Estimated by a model fitted to DFT

estimated HSE gives a cobalt interstitial defect paired with tellurium substituting for oxygen (Coᵢ–Te_O) in magnesium monoxide in Fm3̄m, no. 225 an E_bind for Te_O[0] + Coᵢ[-] → (Te_O–Coᵢ)[-] (positive = bound) of 0.76 eV.

surrogate HSE gives lithium substituting for gallium paired with hafnium substituting for gallium (Li_Ga–Hf_Ga) in zinc-blende gallium monophosphide in F4̄3m, no. 216 an E_bind for neutral defects (positive = bound) of 2.63 eV.

surrogate HSE gives tantalum substituting for aluminum paired with nitrogen substituting for oxygen (Ta_Al–N_O) in alpha-aluminum(III) oxide in R3̄c, no. 167 (remark: shallow levels aren't counted) an Ec − ε(5+/3+) of 7.8 eV.

ML-HSE gives a missing silicon atom paired with magnesium substituting for silicon (v_Si–Mg_Si) in zinc-blende Si₀.₅Ge₀.₅ in F4̄3m, no. 216 (alloy with ordered site occupancy) (remark: shallow levels aren't counted) an ε(-/2-) − Ev of 0.7 eV.

estimated HSE gives an iron interstitial defect paired with scandium substituting for gallium (Feᵢ–Sc_Ga) in wurtzite gallium mononitride in P6₃mc, no. 186 an E_bind for Sc_Ga[0] + Feᵢ[+] → (Sc_Ga–Feᵢ)[+] (positive = bound) of 0.24 eV.

estimated HSE gives a sodium interstitial defect paired with a missing hafnium atom (Naᵢ–v_Hf) in monoclinic hafnium(IV) oxide in P2₁/c, no. 14 an E_bind for v_Hf[4-] + Naᵢ[+] → (v_Hf–Naᵢ)[3-] (positive = bound) of 3.46 eV.

estimated HSE predicts that phosphorus substituting for nitrogen paired with carbon substituting for nitrogen (P_N–C_N) in wurtzite aluminium nitride in P6₃mc, no. 186 (remark: shallow levels aren't counted) has an ε(0/-) − Ev of 2.16 eV.

ML-estimated HSE predicts that a carbon interstitial defect paired with magnesium substituting for indium (Cᵢ–Mg_In) in zinc-blende indium monophosphide in F4̄3m, no. 216 (remark: shallow levels aren't counted) has an ε(0/-) − Ev of 1 eV.

surrogate HSE gives silicon substituting for copper paired with arsenic substituting for oxygen (Si_Cu–As_O) in cuprite red copper oxide an E_bind for As_O[0] + Si_Cu[+] → (As_O–Si_Cu)[+] (positive = bound) of 0.85 eV.

ML-estimated HSE predicts that a hydrogen interstitial defect paired with cadmium substituting for zirconium (Hᵢ–Cd_Zr) in m-zirconium(IV) oxide (remark: shallow levels aren't counted) has an ε(+/0) − Ev of 0.93 eV.

surrogate HSE gives a missing molybdenum atom paired with niobium substituting for molybdenum (v_Mo–Nb_Mo) in 2H-moly disulfide in P6₃/mmc, no. 194 an E_bind for Nb_Mo[-] + v_Mo[2-] → (Nb_Mo–v_Mo)[3-] (positive = bound) of -0.64 eV.

surrogate HSE gives Biᵢ migration in zinc-blende ZnTe in F4̄3m, no. 216 (-1 charge state) a migration barrier of 0.96 eV.